These calculated values have been blurred a little, so none is exact.

Q: What is the approximate hybrid DFT (HSE06) metastable charge-state transition level (0/-) under the CBM for Sn on Ga's site next to a vacancy of Zn in InGaZnO4 (P2/m, an ordered alloy)? A: 1.81 eV.
Applied to interstitial O next to interstitial O in monoclinic ZrO2 (P21/c) (remark: O_i–O_i(0) is lower with its parts further apart), approximate hybrid DFT (HSE06) gives the metastable charge-state transition level (0/-) under the CBM as 2.04 eV.
Evaluating the metastable charge-state transition level (3+/2+) under the CBM for a vacancy of O next to interstitial H in MgO (Fm-3m) with approximate hybrid DFT (HSE06) gives about 4.7 eV.
Based on approximate hybrid DFT (HSE06), the metastable charge-state transition level (+/0) under the CBM for a sulfur atom occupying a phosphorus lattice site neighboring a vacancy on the phosphorus sublattice in GaP (gallium phosphide) (remark: the host may rearrange around S_P–v_P(0); S_P–v_P can rearrange into a lower defect) is estimated at about 1.7 eV.
For a germanium atom occupying a lanthanum lattice site neighboring a nitrogen atom occupying an oxygen lattice site in hexagonal lanthanum oxide, approximate hybrid DFT (HSE06) gives the metastable charge-state transition level (4+/3+) under the CBM as about 4.3 eV.
Method: approximate hybrid DFT (HSE06); property: metastable charge-state transition level (+/0) under the CBM; structure: a nitrogen atom occupying an oxygen lattice site in ordered Hf$_{0.5}$Zr$_{0.5}$O$_2$ (Pc, an ordered alloy); value: about 3.83 eV.
Here the metastable charge-state transition level (7-/8-) under the CBM for an aluminum atom occupying a hafnium lattice site neighboring a tantalum atom occupying a hafnium lattice site in ferroelectric orthorhombic hafnium oxide (remark: some electrons of Al_Hf–Ta_Hf(-8) may be the host's own; Al_Hf–Ta_Hf(-8) may not be converged) is given by approximate hybrid DFT (HSE06) as 0.33 eV.
The approximate hybrid DFT (HSE06) metastable charge-state transition level (0/-) under the CBM for a vacancy on the oxygen sublattice neighboring a vacancy on the oxygen sublattice in ordered Hf$_{0.5}$Zr$_{0.5}$O$_2$ (Pc, an ordered alloy) is -0.03 eV.
The metastable charge-state transition level (7+/6+) under the CBM for N on O's site next to interstitial H in anatase TiO2 (I41/amd) (remark: N_O–H_i(+6) may not be converged), according to approximate hybrid DFT (HSE06), is about 2.86 eV.
In this work, the metastable charge-state transition level (0/-) under the CBM for a titanium atom occupying a gallium lattice site neighboring a vacancy on the gallium sublattice in β-gallium oxide (C2/m) at the approximate hybrid DFT (HSE06) level is 2.35 eV.
Method: approximate hybrid DFT (HSE06); property: metastable charge-state transition level (4+/3+) under the CBM; structure: a fluorine atom occupying an oxygen lattice site neighboring a nitrogen atom occupying an oxygen lattice site in monoclinic hafnium oxide; value: 4.71 eV.
Within the approximate hybrid DFT (HSE06) approximation, the metastable charge-state transition level (+/0) under the CBM for an oxygen atom occupying a nitrogen lattice site neighboring silicon on the nitrogen site in β-silicon nitride (P6$_3$/m) takes the value about 3.87 eV.
